These calculated values have been blurred a little, so none is exact

{"compound": "monoclinic HfO2", "system": "Lu on Hf's site next to N on O's site", "method": "approximate HSE06", "neutral-state association energy [eV]": 1.37}
{"compound": "wurtzite AlN", "system": "Ga on Al's site next to S on N's site", "method": "approximate HSE06", "binding energy associated with Ga_Al(0) + S_N(0) → Ga_Al–S_N(0) [eV]": 0.23}